Approximate values from a learned model (not simulated directly).

According to ML-HSE06 + spin-orbit coupling, the In<sub>0.1875</sub>Al<sub>0.125</sub>Ga<sub>0.6875</sub>As/Ge heterojunction, (001) orientation, at the in-plane lattice constant of GaP (remark: this method failed a lab check) has a conduction band offset E<sub>c</sub>(second layer) − E<sub>c</sub>(first layer) of 0.0 eV.

At the ML-HSE06 + spin-orbit coupling level, In0.5625Al0.1875Ga0.25As0.625P0.375/GaAs0.6875Sb0.3125 on InP(110) (remark: this method failed a lab check) shows a conduction band offset E<sub>c</sub>(second layer) − E<sub>c</sub>(first layer) of 0.0 eV.